These notes report only estimates from a machine-learned model of what the named methods would give, not calculations or measurements. Some random noise has been added.

Checked the ML-estimated r²SCAN best-site segregation energy (interface minus semiconductor interior) for Ti at an interstitial site at the interface that Si(001) forms with ScSb (relaxed from COD 1527139) (remark: an idealized interface) and got about -1.6 eV.
As for FeB4 on Si(110) with C at a site normally held by Si at the interface (remark: an idealized interface), the interface segregation energy (lowest-energy interface site minus semiconductor bulk site) with ML-estimated r²SCAN comes out at about -0.80 eV.
Next is substitutional In on the Si site in the interfacial region of ScSi/Si(111) (remark: an idealized interface), where ML-estimated r²SCAN puts the interface segregation energy (lowest-energy interface site minus semiconductor bulk site) at -1.1 eV.
The segregation energy (dopant energy at the best interface site minus that inside the semiconductor) obtained with ML-estimated r²SCAN for the WSi2/Ge(001) interface with the Ta interstitial (remark: an idealized interface) is -3.9 eV.
We consider the Sc/Ge(001) interface with a single W interstitial (remark: an idealized interface), for which the ML-estimated r²SCAN bulk-to-interface segregation energy is about -2.3 eV.
Question: For Au at an interstitial site at the junction of HfSi and SiGe(110) (remark: an idealized interface), what is the interfacial dopant segregation energy in ML-estimated r²SCAN? Answer: -2.8 eV.
The table lists the ML-estimated r²SCAN segregation energy per dopant atom for substitutional Sn in the interfacial region of Pt/Ge(111) (remark: an idealized interface) as -0.34 eV.
The ML-estimated r²SCAN functional places the interface segregation energy (referenced to the dopant inside the semiconductor, negative if the best interface site attracts it) for S occupying one Si site at the junction of Ti3Sb and SiGe(001) (remark: an idealized interface) at -3.1 eV.
Within ML-estimated r²SCAN, the segregation energy per dopant atom for Hf at an interstitial site at the junction of Zr5Ge3 (Mn5Si3 type) and SiGe(110) (remark: an idealized interface) comes to about -3.1 eV.
What does ML-estimated r²SCAN give for the segregation energy (final minus initial energy as the dopant leaves the semiconductor interior for the best interface site) of one N atom in an interstitial position at the plane of contact between Bi (arsenic type) and Ge(001) (remark: an idealized interface)? -1.6 eV.
Q: What is the ML-estimated r²SCAN best-site segregation energy for an interface between Nb3Ga (relaxed from COD 1522559) and Ge(110) containing the Cl_i defect (remark: an idealized interface)? A: about -2.3 eV.
